ML estimates for known or invented materials

ML-r2SCAN+rVV10 run on AgBa₂Sb (#38) finished: highest plasma frequency = 0.63 eV
ML-r2SCAN+rVV10 with HSE06 band edges run on Bi₃LaSe₆ (#11), Eu(La) center, in the growth environment that most promotes this defect (remark: further charges may be stable) finished: formation energy with Fermi level at valence band top (charge +1) = 0.39 eV
ML-DFT (r2SCAN) run on GaHf₅Rh₁₂Sc (#63) finished: elastic constant (C11) = 309 GPa
ML-r2SCAN+rVV10 run on BiCs₂IO₂ (#11) finished: longitudinal sound speed = 2.24 km/s
ML-r2SCAN+U run on Fe₄O₁₂Sb₂Sr (#87) finished: gap slope with pressure = 3 meV/GPa
ML-r2SCAN+rVV10 run on P63/mmc Ru(10-11) on Pn-3m SiC2N4(100) finished: interface dipole = -1.40 eV
ML-r2SCAN with HSE06 band edges run on Si (silicon) (#194), N(Si) center, in the growth environment that most promotes this defect (remark: further charges may be stable) finished: formation energy with Fermi level at valence band top (charge +1) = 3.64 eV
ML-DFT (r2SCAN) run on GeMgO₁₆Si₅Zn₃ (#2) finished: electron density of states mass = 0.47 m_e
ML-DFT (r2SCAN) run on CuRh (#221) finished: Debye temperature of the mean phonon frequency = 314 K
ML-r2SCAN+rVV10 run on BaCu₂O₂(001) with a SiGe(110) overlayer finished: interface dipole = 1.99 eV
ML-DFT (r2SCAN) run on MgMn₄O₁₄PuRb₂ (#146) finished: distance to the next conduction band of its spin = 0.07 eV
ML-DFT (r2SCAN) run on Al₂Mn₅SiV₂ (#35) finished: Young's modulus = 182 GPa
ML-DFT (r2SCAN) run on S₃Se₂SnY₆ (#12) finished: wavelength (dip in reflectance) = 537 nm
ML-DFT (r2SCAN) run on AgCdInS₃ (#8) finished: volume = 24.9 Å³ per atom
ML-hybrid DFT (HSE06) run on Bi₂Nb₂O₉Zn (#29) finished: electronic polarisability = 25.6 Å³ per formula unit
ML-r2SCAN+rVV10 run on TmH₆C₅O₇ (#7) finished: vibrational free energy (100 K) = 178.6 meV/atom
ML-r2SCAN+U run on Mn₂O₈VZn₂ (#15) finished: elastic constant (C44) = 59.4 GPa
ML-r2SCAN+U run on Rb2Ni3O7 (P-1) finished: hole mass (along c) = 12.3 m_e
ML-DFT (r2SCAN) run on Hf2Al2NiRh (P-1) finished: reflectance (dip in reflectance) = 47.3 %
ML-DFT (r2SCAN) run on CSbTi₃ (#63) finished: interband ε2 (3 eV) = 12.5
ML-DFT (r2SCAN) run on Ca₂O₅Se (#12) finished: elastic constant (C12) = 31 GPa
ML-DFT (r2SCAN) run on AgBaSnSr (#216) finished: interband ε2 (0.75 eV) = 11.1
ML-r2SCAN+rVV10 and r2SCAN run on CaGe₃Se₄ (#6) finished: electron polaron binding = 12 meV
ML-DFT (r2SCAN) run on C₂UZr (#166) finished: colour CIELAB (L*) = 70.0
ML-DFT (r2SCAN) run on Fe₄Pd₆Rh₃W₂ (#139) finished: largest atomic moment = 3.33 μB
ML-DFT (r2SCAN) run on Nb₂O₁₀SeSr₃ (#4) finished: vibrational free energy (50 K) = 59.9 meV/atom
ML-DFT (r2SCAN) run on Pt₃Sn (#194), Vac(Pt) (q = 0) center, platinum-rich environment finished: change of net moment = 0.00 μB
ML-DFT (r2SCAN) run on CaY2Cu18Ge6 (P-42m) finished: longitudinal sound speed = 4.96 km/s
ML-DFT (r2SCAN) run on As₃Ca₃In (#62), evaluated at temperature T = 300 K finished: frequency below which heat is carried (90%) = 126 cm-1
ML-DFT (r2SCAN) run on Ca₃P₂SiZr₃ (#189) finished: bulk over shear modulus = 1.61
ML-r2SCAN+rVV10 run on AgAlSeTe (#9) finished: highest phonon frequency = 374 cm-1
ML-r2SCAN+U run on Mg₄O₁₈S₃V₄ (#2) finished: elastic constant (C11) = 179 GPa